Machine-learning estimates, not calculations

{"compound": "HfO2", "space_group": "Pca21", "system": "S_O-Na_i complex", "method": "ML-HSE06", "remark": "shallow levels aren't counted", "location of ε(-2/-3) above the valence band edge [eV]": 5.97}
{"compound": "wurtzite AlN", "space_group": "P63mc", "system": "As on N's site next to Zr on Al's site", "method": "surrogate HSE06", "remark": "shallow levels aren't counted", "(+3/+2) level measured from the valence band maximum [eV]": 0.32}
{"compound": "4H-SiC", "space_group": "P63mc", "system": "nearest-neighbour pair of the F interstitial and Li substituting for Si", "method": "surrogate HSE06", "remark": "shallow levels aren't counted", "transition level above valence band (0/-2) [eV]": 1.45}
{"compound": "α-quartz SiO2", "space_group": "P3221", "system": "interstitial Cu beside a P_Si substitution", "method": "estimated HSE06", "remark": "shallow levels aren't counted", "+3/+2 level relative to the VBM [eV]": 0.64}
{"compound": "rutile GeO2", "system": "single P atom replacing Ge as a nearest neighbour of the Sc-on-Ge substitution", "method": "estimated HSE06", "remark": "shallow levels aren't counted", "position of the +1/0 level above the VBM [eV]": 0.31}
{"compound": "α-Al2O3", "system": "Mg_Al substitution next to Si replacing an O atom", "method": "estimated HSE06", "remark": "shallow levels aren't counted", "-2/-3 thermodynamic level (from VBM) [eV]": 5.45}
{"compound": "HfZrO4", "space_group": "Pc", "system": "nearest-neighbour configuration of one C atom in place of a host Hf atom and W substituting for Zr, an ordered alloy", "method": "surrogate HSE06", "remark": "shallow levels aren't counted", "+2/+1 level, VBM-referenced [eV]": 3.38}
{"compound": "monoclinic ZrO2", "system": "P in place of one Zr atom paired with P replacing a Zr atom", "method": "surrogate HSE06", "remark": "shallow levels aren't counted", "thermodynamic charge transition level (+3/+2) from the valence band [eV]": 0.44}
{"compound": "cubic BN", "system": "1NN complex of the Ti-on-B substitution with Mn at an interstitial site", "method": "estimated HSE06", "remark": "shallow levels aren't counted", "+1/0 thermodynamic level (from VBM) [eV]": 3.71}
{"compound": "Ge-I", "system": "C atom at an interstitial site next to a Fe_i interstitial", "method": "ML-predicted HSE06", "remark": "shallow levels aren't counted", "0/-1 level, VBM-referenced [eV]": 0.7}